The (0001) facet of ZrOs₈B (space group P3̄1m) was studied in ML-DFT (r2SCAN), where its surface formation energy equals 2.61 J/m^2.

The (102) facet of ErZnAsS (space group P4/nmm) was studied in ML-DFT (r2SCAN), where its surface formation energy equals 0.59 J/m^2.

The (101) facet of Li₅Mg₄SnSb₃ (space group P4̄2m) was studied in ML-DFT (r2SCAN), where its surface formation energy equals 0.54 J/m^2.

The (0001) facet of TaCu (space group R3̄m) was studied in ML-DFT (r2SCAN), where its surface formation energy equals 2.31 J/m^2.

Within ML-DFT (r2SCAN), the (001) facet of scheelite calcium wolframate is found to have a surface formation energy of 0.58 J/m^2.

The (101̄2) facet of Na₃Nb₂O₄ (space group P3̄m1) was studied in ML-r2SCAN+rVV10, where its surface formation energy equals 0.91 J/m^2.

The (112̄2) facet of ordered FeSi₀.₅Ge₀.₅Ir (space group P3) was studied in ML-DFT (r2SCAN), where its surface formation energy equals 1.80 J/m^2.

The (100) surface of PdAu2O4 (space group P4/ncc) was studied in ML-DFT (r2SCAN), where its surface formation energy equals 1.01 J/m^2.

Within ML-r2SCAN+rVV10, the (0001) surface of Hf6C5As2 (space group P-3m1) is found to have a surface formation energy of 0.24 J/m^2.

The (001) surface of Ta3B4 (space group Immm) was studied in ML-DFT (r2SCAN), where its surface formation energy equals 3.54 J/m^2.

Within ML-DFT (r2SCAN), the (112̄0) facet of KBaScWO₆ (space group P6₃mc) is found to have a surface formation energy of 0.95 J/m^2.

Within ML-DFT (r2SCAN), the (201) facet of Pd₅Cu₂Al (space group Cmmm) is found to have a surface formation energy of 1.61 J/m^2.

Within ML-r2SCAN+rVV10, the (110) facet of Ho₃GeTe₂ (space group Fddd) is found to have a surface formation energy of 0.88 J/m^2.

The (010) facet of YAlTlCu₄ (space group Imm2) was studied in ML-DFT (r2SCAN), where its surface formation energy equals 1.13 J/m^2.

The (100) facet of FAuNi₂ (space group Amm2) was studied in ML-DFT (r2SCAN), where its surface formation energy equals 0.57 J/m^2.

Within ML-DFT (r2SCAN), the (001) facet of YMoB₃ (space group P2₁/m) is found to have a surface formation energy of 2.33 J/m^2.